Predictions of a model fitted to DFT for real and hypothetical materials (not calculations)

Q: What does ML-r2SCAN+rVV10 give for Ba1 Be1 O4 Si1 (space group P63, No. 173)?
A: The electron band mass is 0.53 m₀.

Q: What does ML-r²SCAN give for Rb2Ca(SeO4)2·6H2O (space group P21/c, No. 14)?
A: The electron band mass is 0.62 m₀.

Q: What does ML-r2SCAN+rVV10 give for K3 La2 Np1 Se6 (space group C2/m, No. 12)?
A: The electron band mass is 0.68 m₀.

Q: What does ML-r2SCAN+rVV10 give for ordered GaSb0.75P0.25 (space group P-43m, No. 215)?
A: The electron band mass is 0.070 m₀.

Q: What does ML-r2SCAN+rVV10 give for H19C21Br3N2O8 (space group P-1, No. 2)?
A: The electron band mass is 11.1 m₀.

Q: What does ML-r2SCAN+rVV10 give for Cl9 K3 Y2 (space group R-3c, No. 167)?
A: The electron band mass is 4.9 m₀.

Task: estimate the ML-r2SCAN+rVV10 result for C7H12FCuN5O6 (space group P-1, No. 2).
Answer: electron band mass 28 m₀

Task: estimate the ML-HSE result for Bi1 Ga1 O50 Ta18 (space group Immm, No. 71).
Answer: electron band mass 0.95 m₀

Task: estimate the ML-r2SCAN+rVV10 result for Au1 P1 Se3 (space group Ima2, No. 46).
Answer: electron band mass 0.50 m₀

Q: What does ML-r2SCAN+rVV10 give for Sr2Ag2US6 (space group C2/m)?
A: The electron band mass is 19.4 m₀.

Q: What does ML-r²SCAN give for beryllium selenide (space group P42/mnm, No. 136)?
A: The electron band mass is 0.40 m₀.

Q: What does ML-r²SCAN give for RaRuO5 (space group R-3c)?
A: The electron band mass is 4.9 m₀.